Machine-learning estimates, not calculations

sodium arsenide (0001) covered by chromium aluminum carbide (0001); surrogate r2SCAN+rVV10 (remark: this method failed a lab check: work of separation); W<sub>sep</sub> 0.8 J/m2
Ho<sub>2</sub>O<sub>2</sub>Se(01-11) covered by hafnium carbide (100); surrogate r2SCAN+rVV10 (remark: this method failed a lab check: work of separation); W<sub>sep</sub> 1.1 J/m2
indium monoselenide (0001) [P6<sub>3</sub>/mmc] covered by silver indium sulfide (110); surrogate r2SCAN+rVV10; W<sub>sep</sub> 0.2 J/m2
chromium disilicide (10-10) covered by InGaSb<sub>2</sub>(100) [zincblende (110)]; surrogate r2SCAN+rVV10; W<sub>sep</sub> 1.9 J/m2
hafnium disilicide (021) covered by Hf<sub>2</sub>Ge(211); surrogate r2SCAN+rVV10; W<sub>sep</sub> 3.2 J/m2
trivanadium silicide (110) covered by tungsten carbide (10-10); surrogate r2SCAN+rVV10; W<sub>sep</sub> 5.5 J/m2
ytterbium disilicide (11-20) covered by Nb<sub>6</sub>C<sub>5</sub>(110); surrogate r2SCAN+rVV10; W<sub>sep</sub> 2.4 J/m2
platinum manganese (110) covered by SRO(100); surrogate r2SCAN+rVV10; W<sub>sep</sub> 2.5 J/m2
P6322 Ni3N(0001) on P63/m Ca5P3O12F(0001); surrogate r2SCAN+rVV10 (remark: this method failed a lab check: work of separation); W<sub>sep</sub> 0.7 J/m2
HfRu(100) covered by TiRe(100); surrogate r2SCAN+rVV10; W<sub>sep</sub> 7.7 J/m2
Nb<sub>3</sub>Te(100) covered by tantalum(100); surrogate r2SCAN+rVV10; W<sub>sep</sub> 4.3 J/m2
P-6m2 LiPd(10-11) on C2/m CoGe(001); surrogate r2SCAN+rVV10; W<sub>sep</sub> 2.6 J/m2